Values estimated by a neural network for real and hypothetical materials.

| crystal | space group | system | theory | remark | donor level (1+/0) above Ev [eV] |
|---|---|---|---|---|---|
| HgZn3S4 | I-42m | S on Hg's site | ML-DD-RSH-CAM | further charges may be stable | 0.97 |
| rhombohedral beryllium sulfide | R3m | sulfur-on-beryllium antisite defect (S_Be) | ML-r2SCAN with HSE06 band edges | further charges may be stable | 1.09 |
| In2GeS4 | Pnma | Sn on In's site | ML-HSE | further charges may be stable | 0.96 |
| cadmium silicon phosphide chalcopyrite | - | silicon-site antimony (Sb_Si) | ML-r2SCAN with HSE06 band edges | further charges may be stable | 1.66 |
| tetragonal Li₂WS₄ | I4̄2m | sulfur self-interstitial (Sᵢ) | ML-HSE | further charges may be stable | 0.35 |
| monoclinic Ag₂ZnIn₂S₅ | Cm | zinc-site aluminum (Al_Zn) | ML-DD-RSH-CAM | further charges may be stable | 1.62 |
| triclinic Li₂HfSi₂O₇ | P1̄ | hafnium-on-lithium antisite defect (Hf_Li) | ML-r2SCAN with HSE06 band edges | further charges may be stable | 5.72 |
| orthorhombic lithium triniobate | Cmcm | lithium-site vanadium | ML-HSE | further charges may be stable | 3.98 |
| orthorhombic BaSi₆N₈ | Imm2 | nitrogen-site oxygen (O_N) | ML-r2SCAN with HSE06 band edges | further charges may be stable | 4.09 |
| Ag2TlAlS4 | I-4 | Ti on Al's site | ML-HSE | further charges may be stable | 1.39 |
| hexagonal Sr₁₀V₆O₂₅ | P6̄ | oxygen vacancy (Vac_O) | ML-r2SCAN with HSE06 band edges | further charges may be stable | 3.45 |
| CeZr3O8 | I-42m | Fe on Ce's site | ML-HSE | further charges may be stable | 0.82 |
| tetragonal copper(I) tetrathiomolybdate | P4̄2m | sulfur-site arsenic (As_S) | ML-r2SCAN+rVV10 with HSE06 band edges | further charges may be stable | 0.26 |
| triclinic PtSi₃P₂ | P1 | hydrogen in an interstitial position (Hᵢ) | ML-DD-RSH-CAM | further charges may be stable | 0.82 |
| tetragonal Ba₄Ga₂Te₂Se₅ | P4/mbm | gallium-on-barium antisite defect (Ga_Ba) | ML-r2SCAN+rVV10 with HSE06 band edges | further charges may be stable | 0.85 |
| trigonal platinum disulfide | P3̄m1 | sulfur-site chlorine (Cl_S) | ML-DD-RSH-CAM | further charges may be stable | 0.73 |
| GeSe2 | P21/c | Cl on Se's site | ML-r2SCAN+rVV10 with HSE06 band edges | further charges may be stable | 1.36 |
| triclinic SrTa₂F₁₂ | P1̄ | tantalum-site lanthanum (La_Ta) | ML-r2SCAN+rVV10 with HSE06 band edges | further charges may be stable | 1.89 |
| rhombohedral BaAl₂O(BO₃)₂ | R32 | boron-site silicon (Si_B) | ML-HSE | further charges may be stable | 3.21 |
| hexagonal CsTaWN₄ | P6₃ | nitrogen-on-cesium antisite defect (N_Cs) | ML-r2SCAN with HSE06 band edges | further charges may be stable | 0.95 |
| orthorhombic gallium phosphate | I222 | gallium vacancy (V_Ga) | ML-r2SCAN+rVV10 with HSE06 band edges | further charges may be stable | 1.63 |
| monoclinic lithium tetrafluoroaurate | C2/c | fluorine-site bromine (Br_F) | ML-HSE | further charges may be stable | 0.94 |
| orthorhombic Nb₂Pd₃Se₈ | Pbam | palladium-site cobalt (Co_Pd) | ML-DD-RSH-CAM | further charges may be stable | 0.26 |
| orthorhombic Ba₂MgAs₂ | Cmc2₁ | arsenic-site tungsten (W_As) | ML-r2SCAN+rVV10 with HSE06 band edges | further charges may be stable | 0.44 |
| hexagonal aluminum nitride | P6₃mc | aluminum-site zinc (Zn_Al) | ML-HSE | further charges may be stable | 0.13 |
| GaAlAs2 | P-4m2 | As vacancy | ML-DD-RSH-CAM | further charges may be stable | 1.21 |
| rhombohedral MgPtF₆ | R3̄ | fluorine vacancy (V_F) | ML-DD-RSH-CAM | further charges may be stable | 3.52 |
| orthorhombic Sr₃P₄ | Fdd2 | phosphorus-site selenium (Se_P) | ML-r2SCAN+rVV10 with HSE06 band edges | further charges may be stable | 0.59 |
| trigonal KScSe₂ | P3̄m1 | potassium-site barium (Ba_K) | ML-HSE | further charges may be stable | 2.12 |
| orthorhombic calcium indium sulfide | Cccm | indium-site cerium (Ce_In) | ML-r2SCAN with HSE06 band edges | further charges may be stable | 1.67 |
| tetragonal strontium tungstate | I4₁/a | strontium vacancy (V_Sr) | ML-r2SCAN with HSE06 band edges | further charges may be stable | 0.93 |
| CaLa2SiSe5 | Pmc21 | interstitial Ca | ML-HSE | further charges may be stable | 1.32 |